ML-r2SCAN+rVV10 predicts that Pt(001) on MgCO3(10−14) (remark: this method failed a lab check) has a work of separation W_sep of 0.61 J/m2.
ML-r2SCAN+rVV10 predicts that Al3Sc(111) on LaGaO3(010) (remark: this method failed a lab check) has a work of separation W_sep of 2.50 J/m2.
ML-r2SCAN+rVV10 predicts that TiN(001) on Hf-terminated SrHfO3(101) (remark: this method failed a lab check) has a work of separation W_sep of 2.29 J/m2.
ML-r2SCAN+rVV10 gives Cu(001) on SrMoO4(001) (remark: this method failed a lab check) a work of separation W_sep of 0.70 J/m2.
ML-r2SCAN+rVV10 predicts that Co(0001) on Pt2Si(100) (remark: this method failed a lab check) has a work of separation W_sep of 3.61 J/m2.
ML-r2SCAN+rVV10 predicts that La(111) on B-terminated ScB2(0001) (remark: this method failed a lab check) has a work of separation W_sep of 4.67 J/m2.
ML-r2SCAN+rVV10 gives Au(111) on VN(001) (remark: this method failed a lab check) a work of separation W_sep of 1.47 J/m2.
ML-r2SCAN+rVV10 predicts that Pb(001) on V2O5(001) (remark: this method failed a lab check) has a work of separation W_sep of 0.72 J/m2.
ML-r2SCAN+rVV10 predicts that CuAu(101) on Ti2N(110) (anti-rutile structure) (remark: this method failed a lab check) has a work of separation W_sep of 3.18 J/m2.
ML-r2SCAN+rVV10 predicts that Na(110) on TiSi-terminated Ti5Si3(10−11) (remark: this method failed a lab check) has a work of separation W_sep of 1.18 J/m2.
ML-r2SCAN+rVV10 predicts that Au(001) on LiGaO2(010) (remark: this method failed a lab check) has a work of separation W_sep of 0.96 J/m2.
ML-r2SCAN+rVV10 gives TiN(001) on CaTiO3(100) (remark: this method failed a lab check) a work of separation W_sep of 1.38 J/m2.